Estimates for ideal, clean interfaces

compound, theory, remark, work of separation [J/m²]
GaAs(111)B covered by Pd(111), ML-estimated r2SCAN+rVV10, this method failed a lab check: work of separation, 2.68
Pm-3m NdCd(110) on P63/mmc AuSn(0001), ML-estimated r2SCAN+rVV10, -, 2.47
K2Pt(111) covered by CaCrO4(110), ML-estimated r2SCAN+rVV10, -, 0.49
SnO(001) covered by ferroelectric orthorhombic ZrO2(100), ML-estimated r2SCAN+rVV10, -, 0.34
TeO3(11-20) covered by Sn(110), ML-estimated r2SCAN+rVV10, this method failed a lab check: work of separation, 2.75
Immm Nb3B4(001) on F-43m ErAuSn(110), ML-estimated r2SCAN+rVV10, this method failed a lab check: work of separation, 3.08
GaP(111)B covered by Sm2O2S(0001), ML-estimated r2SCAN+rVV10, -, 0.89
Sr2TiO4(001) covered by Pt(111), ML-estimated r2SCAN+rVV10, this method failed a lab check: work of separation, 1.22